# Surrogate-model predictions for possibly hypothetical materials

compound & method & remark & CBO (second layer relative to the first layer) [eV] \\
\hline
Ga$_{0.125}$In$_{0.875}$As/In$_{0.6875}$Al$_{0.125}$Ga$_{0.1875}$As$_{0.1875}$P$_{0.8125}$ heterojunction, pseudomorphic on In$_{0.375}$Ga$_{0.625}$As(001) & ML-HSE06+SOC & this method failed a lab check & 0.6 \\
Ga$_{0.125}$In$_{0.875}$As/ZnTe heterojunction, pseudomorphic on InP(001) & ML-HSE06+SOC & this method failed a lab check & 1.5 \\
In0.0625Al0.9375Sb/AlSb on In0.125Al0.875Sb(001) & ML-HSE06+SOC & this method failed a lab check & 0.0 \\
Ga$_{0.8125}$Al$_{0.1875}$As/Ga$_{0.25}$Al$_{0.75}$As heterojunction, pseudomorphic on InAs$_{0.0625}$P$_{0.9375}$(001) & ML-HSE06+SOC & this method failed a lab check & 0.3 \\
Ga$_{0.0625}$In$_{0.9375}$As/AlSb$_{0.9375}$As$_{0.0625}$ heterojunction, pseudomorphic on InP(110) & ML-HSE06+SOC & this method failed a lab check & 0.8 \\
InAs/Al$_{0.1875}$In$_{0.8125}$P heterojunction, pseudomorphic on InP(110) & ML-HSE06+SOC & this method failed a lab check & 0.6 \\
In$_{0.125}$Al$_{0.875}$As$_{0.75}$P$_{0.25}$/Mg$_{0.8125}$Cd$_{0.1875}$Se heterojunction, pseudomorphic on GaAs(001) & ML-HSE06+SOC & this method failed a lab check & -0.1 \\
In$_{0.625}$Al$_{0.375}$As$_{0.5}$Sb$_{0.5}$/GaSb$_{0.9375}$As$_{0.0625}$ heterojunction, pseudomorphic on Al$_{0.1875}$Ga$_{0.8125}$Sb(001) & ML-HSE06+SOC & this method failed a lab check & 0.1 \\
AlP$_{0.9375}$As$_{0.0625}$/GaP heterojunction, pseudomorphic on Hg$_{0.5}$Mg$_{0.5}$S(110) & ML-HSE06+SOC & this method failed a lab check & 0.2 \\
Hg0.375Cd0.625S/In0.625Ga0.375As0.4375P0.5625 on InP(001) & ML-HSE06+SOC & this method failed a lab check & 0.5 \\
Al$_{0.875}$In$_{0.125}$P/Ge$_{0.25}$Si$_{0.75}$ heterojunction, pseudomorphic on GaAs(001) & ML-HSE06+SOC & this method failed a lab check & -0.2 \\
InP$_{0.9375}$As$_{0.0625}$/ZnTe heterojunction, pseudomorphic on AlAs$_{0.4375}$Sb$_{0.5625}$(001) & ML-HSE06+SOC & this method failed a lab check & 1.2 \\
Ge$_{0.0625}$Si$_{0.9375}$/Ge$_{0.875}$Si$_{0.125}$ heterojunction, pseudomorphic on Si$_{0.75}$Ge$_{0.25}$(001) & ML-HSE06+SOC & this method failed a lab check & 0.4 \\
MgS/Al$_{0.375}$In$_{0.625}$P heterojunction, pseudomorphic on InP(001) & ML-HSE06+SOC & this method failed a lab check & -0.4 \\
Ge0.9375Sn0.0625/In0.8125Al0.1875As0.0625P0.9375 on InP(001) & ML-HSE06+SOC & this method failed a lab check & 0.5 \\
InSb/AlSb$_{0.1875}$P$_{0.8125}$ heterojunction, pseudomorphic on GaSb(001) & ML-HSE06+SOC & this method failed a lab check & -0.2 \\
In0.5625Al0.1875Ga0.25As0.8125P0.1875/AlAs0.5Sb0.5 on GaSb(001) & ML-HSE06+SOC & this method failed a lab check & 0.7 \\
In$_{0.4375}$Ga$_{0.5625}$As$_{0.0625}$P$_{0.9375}$/GaAs heterojunction, pseudomorphic on GaAs(001) & ML-HSE06+SOC & this method failed a lab check & -0.2 \\
In$_{0.125}$Al$_{0.1875}$Ga$_{0.6875}$N/Ga$_{0.25}$Al$_{0.75}$N heterojunction, pseudomorphic on GaN(0001) & ML-HSE06+SOC & this method failed a lab check & 1.1 \\
Ga$_{0.5}$In$_{0.5}$As/InP$_{0.4375}$As$_{0.5625}$ heterojunction, pseudomorphic on GaAs$_{0.8125}$Sb$_{0.1875}$(001) & ML-HSE06+SOC & this method failed a lab check & 0.0 \\
Si0.3125Ge0.6875/GaAs0.6875P0.3125 on GaAs(001) & ML-HSE06+SOC & this method failed a lab check & 0.2 \\
Ga$_{0.125}$In$_{0.875}$As/Al$_{0.4375}$Ga$_{0.5625}$As$_{0.4375}$Sb$_{0.5625}$ heterojunction, pseudomorphic on AlP$_{0.75}$Sb$_{0.25}$(001) & ML-HSE06+SOC & this method failed a lab check & 0.9 \\
Ge$_{0.9375}$Si$_{0.0625}$/Zn$_{0.1875}$Cd$_{0.8125}$Se$_{0.125}$Te$_{0.875}$ heterojunction, pseudomorphic on ZnS$_{0.125}$Se$_{0.875}$(001) & ML-HSE06+SOC & this method failed a lab check & -0.1 \\
In0.875Ga0.125As0.4375P0.5625/CdS on GaAs0.5625P0.4375(110) & ML-HSE06+SOC & this method failed a lab check & -0.2 \\
Ga$_{0.5}$Al$_{0.5}$P/GaSb$_{0.375}$P$_{0.625}$ heterojunction, pseudomorphic on InP(001) & ML-HSE06+SOC & this method failed a lab check & 0.3 \\
GaAs/GaP$_{0.3125}$As$_{0.6875}$ heterojunction, pseudomorphic on ZnSe(001) & ML-HSE06+SOC & this method failed a lab check & 0.2 \\
InAs0.875Sb0.125/Cd0.5Mg0.5S0.4375Se0.5625 on GaP0.0625Sb0.9375(001) & ML-HSE06+SOC & this method failed a lab check & 0.8 \\
Al$_{0.25}$In$_{0.75}$As/Ga$_{0.5625}$In$_{0.4375}$As heterojunction, pseudomorphic on InP(001) & ML-HSE06+SOC & this method failed a lab check & -0.2 \\
InP$_{0.4375}$As$_{0.5625}$/InP$_{0.75}$As$_{0.25}$ heterojunction, pseudomorphic on InP(110) & ML-HSE06+SOC & this method failed a lab check & 0.1 \\
Ga$_{0.5625}$In$_{0.4375}$As/InSb heterojunction, pseudomorphic on GaSb(001) & ML-HSE06+SOC & this method failed a lab check & 0.7 \\
Al0.3125Ga0.6875P/Al0.5625Ga0.4375P on GaAs(001) & ML-HSE06+SOC & this method failed a lab check & -0.1 \\
GaP/In$_{0.125}$Ga$_{0.875}$As$_{0.5625}$P$_{0.4375}$ heterojunction, pseudomorphic on Al$_{0.5}$Ga$_{0.5}$P(001) & ML-HSE06+SOC & this method failed a lab check & 0.0 \\